# A fitted model's guesses for real and hypothetical materials (not simulated directly)

Formula & Space group & System & Method & Remark & Result \\
\hline
Fe1 Nb1 Ni2 O6 & Cc & - & ML-HSE & - & predicted energy band gap 3.08 eV \\
Tl5I4Cl & I4 & Cl vacancy & ML-r2SCAN+rVV10 with HSE06 band edges & further charges may be stable & (+/0) charge transition level above the VBM 2.03 eV \\